Estimated by a model fitted to DFT

According to ML-predicted HSE06, Be substituting for Ga paired with P occupying one O site at nearest-neighbour distance in beta-Ga2O3 has a binding energy (positive if they attract) (Fermi level at the host's own trapped hole's level) of 2.1 eV.

According to ML-HSE06, a missing oxygen atom next to an extra, interstitial potassium atom in ceria (CeO2) [Fm-3m] has a pair binding energy for a Fermi level at mid-gap of 0.06 eV.

At the surrogate HSE06 level, a nearest-neighbor pair of a copper atom at an interstitial site and a vacancy on the carbon site in cubic diamond (C) shows a binding energy (positive if they attract) (between neutral defects) of 7.04 eV.

At the ML-predicted HSE06 level, a nearest-neighbor pair of an O_i interstitial and a Be_i interstitial in wurtzite GaN shows a binding energy with pair and constituents neutral of 3.99 eV.

At the ML-predicted HSE06 level, Si at a site normally held by Hf and interstitial N side by side in ferroelectric orthorhombic HfO2 shows an association energy for Si_Hf(0) + N_i(+3) → Si_Hf–N_i(+3) of 2.52 eV.

According to ML-HSE06, B on Si's site next to Co on C's site in 4H-SiC [P63mc] has a pair binding energy at total charge 0 of 2.05 eV.

At the surrogate HSE06 level, a nearest-neighbor pair of a Li atom occupying a Cu site and C on the Cu site in cuprite Cu2O (remark: shallow levels aren't counted) shows a ε(+1/0) above the valence band maximum of 1.23 eV.

According to ML-predicted HSE06, Mo on the Ga sublattice immediately neighbouring a single Be atom replacing Ga in zinc-blende GaP has a binding energy (positive if they attract) (Be_Ga(-1) + Mo_Ga(0) → Be_Ga–Mo_Ga(-1)) of 0.1 eV.

At the surrogate r2SCAN level, substitutional O on the Te sublattice diffusing with a Te vacancy in charge state +2 in CdTe (zinc-blende) shows a migration barrier of 1.16 eV.

At the ML-predicted r2SCAN level, Pd migration by the interstitial mechanism in ZnSe [F-43m] (zinc-blende, charge 0) shows a long-range migration barrier of 0.43 eV.

According to ML-predicted HSE06, Sr occupying one Zn site immediately neighbouring interstitial Li in wurtzite ZnO [P63mc] has a binding energy (Fermi level at the valence band's top) of 0.09 eV.

According to ML-HSE06, a Ti_Zr substitution next to interstitial Cu in HfZrO4 [Pc] (an ordered alloy) (remark: shallow levels aren't counted) has a transition level above valence band (-2/-3) of 5.27 eV.